Estimates, from a fitted model

For each compound: ML-estimated fundamental gap [eV]; ML-estimated room-temperature thermal conductivity [W/(m K)]; ML-estimated volume per atom [Å³]; ML-estimated volume modulus [GPa]; ML-estimated high-frequency dielectric constant
V2Sb2PbO11 | 2.25 2.47 13.92 64 4.4
lithium nickel boride Li0.95Ni0.05B3 | 1.54 22.6 8.61 121 8
Sr1.87Ge0.13FeSbO6 | 2.48 3.98 12.40 165 4.4
orthorhombic AgTaS2O7 (Cmcm, orthorhombic) | 3.63 1.45 13.69 39.3 3.7
Cr2SrSO9 | 1.83 1.93 13.73 46.5 3.6
RbAsS2 (P1) | 2.36 1.22 29.3 14.2 4.4
SeO | 3.07 3.74 18.76 18.6 4.5
cubic CaS0.2Se0.8 (F-43m, cubic) | 3.94 6.8 25.5 54 4.8
scandium indium bismuth sulfide ScInBi4S9 | 1.18 0.67 24.0 49.2 11
Y2Se3 (yttrium sesquiselenide) | 2.22 2.59 27.8 55 6.4
Cs2LiY0.96Sm0.04Cl6 | 7.42 0.73 29.0 22.0 2.8
Zn3Y2La6Te3S12 | 1.93 1.01 24.5 64 7.0
Sn2Cu6Co2As2O15 | 1.95 2.35 11.98 98 4.3
SrLa2Zr3O10 | 5.08 1.67 14.18 155 4.3
zinc mercury selenide Zn0.08Hg0.92Se | 0.52 0.89 27.7 55 11
barium silver telluride BaAg2Te2 | 1.48 0.465 29.7 39.2 8
O2.4RuS0.6Sr | 0.35 2.33 13.59 128 8
CaGeN2 | 3.71 13.4 13.22 126 4.9
Ag2ZnSi0.86Ge0.14S4 | 3.06 0.52 20.7 67 5.6
orthorhombic magnesium zinc telluride Mg0.1Zn0.9Te (Pmn21, orthorhombic) | 2.36 4.05 28.6 49.8 7.0
CeZn2H7Pt | 1.65 2.26 10.27 58 6.6
titanium copper selenide TiCuSe2 | 0.56 1.53 19.19 59 13
Cs2.7Rb0.3Sb2I9 | 1.99 0.270 46.3 12.0 5.7
barium iron oxide Ba9Fe2O12 | 2.28 1.45 18.54 83 4.2